Task: estimate the ML-r2SCAN result for orthorhombic CaCu₄As₂ (space group Cmmm).
Answer: estimated bandgap 0.00 eV